ML-r2SCAN+U predicts that Ni4O24S6V (R-3, No. 148) has a gap to the next-higher conduction band in the same spin channel of 0.1 eV.
ML-r2SCAN+U gives CrO8P2Sr (C2/m, No. 12) a gap to the next-higher conduction band in the same spin channel of 2.9 eV.
ML-DFT-r2SCAN gives Gd2O48Sc27Y3 (R-3, No. 148) a gap to the next-higher conduction band in the same spin channel of 0.0 eV.
ML-r2SCAN+U predicts that O7S2V (P-1, No. 2) has a gap to the next-higher conduction band in the same spin channel of 0.0 eV.
ML-r2SCAN+rVV10 predicts that BiS6SbU (P2_1/c, No. 14) has a gap to the next-higher conduction band in the same spin channel of 0.0 eV.
ML-DFT-r2SCAN predicts that F6Fr2Re (P-3m1, No. 164) has a gap to the next-higher conduction band in the same spin channel of 0.0 eV.
ML-r2SCAN+U predicts that As3Fe7O16 (P2_1, No. 4) has a gap to the next-higher conduction band in the same spin channel of 0.0 eV.
ML-r2SCAN+rVV10 gives Br8Cd2PuRb (P2/m, No. 10) a gap to the next-higher conduction band in the same spin channel of 0.0 eV.
ML-r2SCAN+U predicts that La2CoSnO6 (P21/c) has a gap to the next-higher conduction band in the same spin channel of 0.0 eV.
ML-DFT-r2SCAN predicts that Cr2Li3NpS6 (P1, No. 1) has a gap to the next-higher conduction band in the same spin channel of 0.1 eV.
ML-r2SCAN+U predicts that CrMo15O48Y16 (P-1, No. 2) has a gap to the next-higher conduction band in the same spin channel of 0.0 eV.